# Values estimated by a neural network

[ML-r2SCAN] orthorhombic SrLa2Al6Zn6Cu3 (Ima2, #46): N(EF) including spin-orbit coupling = 0.330 per eV per atom